Formula & Theory & Energy per unit area to separate the interface into unrelaxed slabs [J m⁻²] \\
\hline
monolayer MoTe2 on Ag(110) & ML-r²SCAN+rVV10 & 0.80 \\
1L ZrS2 in contact with Ti3C2Cl2 & ML-r²SCAN+rVV10 & 0.25 \\
1L SnS in contact with W (110) & ML-r²SCAN+rVV10 & 3.77 \\
1L MoTe2 in contact with Zr (0001) & ML-r²SCAN+rVV10 & 1.67 \\